Machine-learning estimates, not calculations

According to surrogate r²SCAN+rVV10, cubic PbS(100) with a CdSb-type ZnAs(001) overlayer has a W_sep of 0.46 J/m2.

According to surrogate r²SCAN+rVV10, CsCl-type ThTe(110) with an orthorhombic Cr3C2(100) overlayer has a W_sep of 3.46 J/m2.

At the surrogate r²SCAN+rVV10 level, monoclinic Li3TaO4(001) with a tetragonal Y2BiO2(001) overlayer (remark: this method failed a lab check: work of separation) shows a W_sep of 1.32 J/m2.

At the surrogate r²SCAN+rVV10 level, PbFCl-type NdOCl(001) with a cubic RuS2(100) overlayer shows a W_sep of 0.94 J/m2.

At the surrogate r²SCAN+rVV10 level, Pm-3m FeRh(100) on I-42m Cu2ZnSiTe4(001) (remark: this method failed a lab check: work of separation) shows a W_sep of 2.33 J/m2.

According to surrogate r²SCAN+rVV10, tetragonal Ba2OTe(001) with a rhombohedral CaCN2(01-12) overlayer has a W_sep of 0.37 J/m2.

According to surrogate r²SCAN+rVV10, rhombohedral SrCN2(01-12) with a cubic SrTiO3(100) overlayer has a W_sep of 1.05 J/m2.

According to surrogate r²SCAN+rVV10, Rh(111) deposited on TiSi2(111) (C49 structure) (remark: this method has passed no lab check, and failed one on pairs that react) has a W_sep of 4.7 J/m2.

At the surrogate r²SCAN+rVV10 level, Pm-3m TaIr3(111) on P63/mmc K3P(0001) (remark: this method failed a lab check: work of separation) shows a W_sep of 1.15 J/m2.

At the surrogate r²SCAN+rVV10 level, TiAl(101) deposited on C(0001) (graphite structure) (remark: this method failed its lab check) shows a W_sep of 0.51 J/m2.

At the surrogate r²SCAN+rVV10 level, hexagonal NbN(10-12) with a hexagonal PtSn(10-11) overlayer shows a W_sep of 3.74 J/m2.

At the surrogate r²SCAN+rVV10 level, hexagonal La(0001) with a hexagonal Zr(10-11) overlayer shows a W_sep of 2.38 J/m2.

At the surrogate r²SCAN+rVV10 level, tetragonal Ba2Nb5O9(001) with a hexagonal Tm(10-10) overlayer shows a W_sep of 2.77 J/m2.

At the surrogate r²SCAN+rVV10 level, cubic V3Sn(111) with a bcc Na(110) overlayer shows a W_sep of 1.2 J/m2.

According to surrogate r²SCAN+rVV10, pyrite-type RuSe2(100) with a pyrite-type PdAs2(100) overlayer (remark: this method failed a lab check: work of separation) has a W_sep of 1.86 J/m2.

According to surrogate r²SCAN+rVV10, Ir(111) deposited on Sn-terminated SrSnO3(010) (orthorhombic perovskite structure) (remark: this method failed a lab check: a work of adhesion's change between two substrates) has a W_sep of 2.13 J/m2.